A fitted model's guesses for real and hypothetical materials.

Within ML-r²SCAN, triclinic Mg₃Be₁₂CdSe₄S₁₂ (P1̄, No. 2) is found to have a Debye temperature of the mean phonon frequency of 628 K.